About these data: all values are estimated by a machine-learned model of the named method and are neither calculated nor measured. Some random noise has been added.

Based on ML-estimated r2SCAN+rVV10, the work of separation after relaxation for In(101) bonded to Ti5Si3(10-10) (Mn5Si3 structure) with 10.6 F atoms per square nanometre in between (remark: this method has passed no lab check, and failed one on pairs that react) is estimated at 0.29 J/m2.
Within ML-estimated r2SCAN, the interfacial work of separation for Zn(0001) on SiO2(100) (rutile structure) with 9.0e14 atoms/cm² of B where the two meet (remark: not checked against measurements) comes to 0.4 J/m².
For a system consisting of a film of Au(001) on ZrO2(210) (polar orthorhombic hafnia structure) with 6.0 atoms/nm² of P at the interface (remark: this method failed a lab check: a work of adhesion's change between two substrates), the ML-estimated r2SCAN+rVV10 relaxed work of separation (impurity left on the energetically preferred surface) is 1.6 J/m².
Q: What is the ML-estimated r2SCAN+rVV10 work of separation after relaxation for the Sc(0001)/B-ended ZrB2(0001) (aluminium diboride structure) interface with N at 0.43 monolayer coverage (remark: this method has passed no lab check, and failed one on pairs that react)? A: 5.6 J/m².
At the ML-estimated r2SCAN level, the separation energy per unit area (after relaxation, impurity kept on the side that minimizes the energy) for the Ag(111)/VN(001) (rock salt structure) boundary decorated with 4.8e14 atoms/cm² of H (remark: not checked against measurements) is about 0.9 J/m2.
We consider an interface holding 9.2e14 C atoms per square centimetre between TiN(001) and Ta-ended Ta2AlC(0001) (211 MAX structure) (remark: this method has passed no lab check, and failed one on pairs that react), for which the ML-estimated r2SCAN+rVV10 work of adhesion (energy per area to part the interface into relaxed surfaces, leaving the impurity where the energy is lower) is 1.92 J/m².
ML-estimated r2SCAN+rVV10 | an interface holding 5.9 C atoms per square nanometre between Sc(0001) and TaN-ended ε-Fe2N-type Ta2N(11-21) (remark: this method has passed no lab check, and failed one on pairs that react) | relaxed work of adhesion | 3.8 J/m2
As for the Zn(0001)/NbB(111) (CrB structure) stack with 2.4 atoms/nm² of Cl between the layers (remark: this method has passed no lab check, and failed one on pairs that react), the work of separation with ML-estimated r2SCAN+rVV10 comes out at 1.79 J/m2.
ML-estimated r2SCAN+rVV10 | a layer of TiAl(101) on a substrate of TaN-ended ε-Fe2N-type Ta2N(11-21) with Zr at 7.8 atoms per nm² sandwiched between them (remark: this method has passed no lab check, and failed one on pairs that react) | work of separation after relaxation | 3.1 J/m²
For the Rh(111)/Ga2O3(010) (β-gallia structure) stack with S impurities at 5.8e14 cm⁻² between the layers (remark: this method failed a lab check: a work of adhesion's change between two substrates), ML-estimated r2SCAN+rVV10 gives the work of adhesion (energy per area to part the interface into relaxed surfaces, leaving the impurity where the energy is lower) as 0.4 J/m².
According to ML-estimated r2SCAN, the relaxed interfacial work of separation for Ni(111) on baddeleyite-type ZrO2(001) with 2.5e14 atoms/cm² of S between them (remark: not checked against measurements) equals 0.7 J/m2.
We consider a film of Cu(111) on rutile-type MgF2(100) with B at a coverage of 0.13 ML at the interface (remark: this method failed a lab check: a work of adhesion's change between two substrates), for which the ML-estimated r2SCAN+rVV10 work of separation is about 0.5 J/m2.
We report the ML-estimated r2SCAN relaxed work of separation (impurity left on the energetically preferred surface) for Ir(111) in contact with GaN(10-10) (wurtzite structure) across an interface containing 14.2 atoms/nm² of Mn (remark: not checked against measurements) as 3.0 J/m2.
